Estimates for ideal, clean interfaces

{"formula": "cubic YZn(100) on top of fcc Au(111)", "xc": "ML-estimated r2SCAN+rVV10", "interfacial work of separation [J/m2]": 3.5}
{"formula": "α-CdP2(110) on top of hexagonal K3P(10-10)", "xc": "ML-estimated r2SCAN+rVV10", "interfacial work of separation [J/m2]": 0.9}
{"formula": "pyrite-type CuS2(110) on top of orthorhombic LaGaO3(001)", "xc": "ML-estimated r2SCAN+rVV10", "remark": "this method failed a lab check: work of separation", "interfacial work of separation [J/m2]": 0.9}
{"formula": "I41md TaP(103) on I-42m Cu2ZnGeS4(110)", "xc": "ML-estimated r2SCAN+rVV10", "remark": "this method failed a lab check: work of separation", "interfacial work of separation [J/m2]": 0.9}
{"formula": "Pm-3m TiTc(110) on I-42m V3S(100)", "xc": "ML-estimated r2SCAN+rVV10", "interfacial work of separation [J/m2]": 4.4}
{"formula": "Os(0001) deposited on scheelite-structured SrMoO4(001)", "xc": "ML-estimated r2SCAN+rVV10", "remark": "this method failed a lab check: a work of adhesion's change between two substrates", "interfacial work of separation [J/m2]": 0.9}
{"formula": "cubic C(110) on top of half-Heusler LiZnN(110)", "xc": "ML-estimated r2SCAN+rVV10", "interfacial work of separation [J/m2]": 3.2}
{"formula": "tetragonal TiGa3(112) on top of hexagonal Re(0001)", "xc": "ML-estimated r2SCAN+rVV10", "interfacial work of separation [J/m2]": 4}
{"formula": "Pt(001) deposited on W5Si3-structured W5Si3(101)", "xc": "ML-estimated r2SCAN+rVV10", "remark": "this method has passed no lab check, and failed one on pairs that react", "interfacial work of separation [J/m2]": 4.9}
{"formula": "Fm-3m La(110) on I4/mmm SrGa4(112)", "xc": "ML-estimated r2SCAN+rVV10", "interfacial work of separation [J/m2]": 1.9}
{"formula": "orthorhombic CaAg(111) on top of monoclinic CoGe(100)", "xc": "ML-estimated r2SCAN+rVV10", "interfacial work of separation [J/m2]": 2.4}
{"formula": "P-62m Pd2Ge(10-10) on Pm-3m PaIr3(111)", "xc": "ML-estimated r2SCAN+rVV10", "interfacial work of separation [J/m2]": 3.5}